Surrogate-model predictions

ML-predicted r2SCAN+rVV10 predicts that the Pt (111)–CaZrO₃ (001) interface (remark: this method failed a lab check: a work of adhesion's change between two substrates) has a work of separation of 1.4 J/m².

ML-predicted r2SCAN+rVV10 predicts that a PtP₂ (110) (Pa3̄)/Al₂O₃ (100) (C2/m) junction has a work of separation of 0.4 J/m².

ML-predicted r2SCAN+rVV10 gives Immm Ti3B4(001) on R-3m BaSiF6(11-20) (remark: this method failed a lab check: work of separation) a work of separation of 0.6 J/m².

ML-predicted r2SCAN+rVV10 gives Pm-3m Fe4N(110) on I4/mcm CoSn2(110) a work of separation of 3.6 J/m².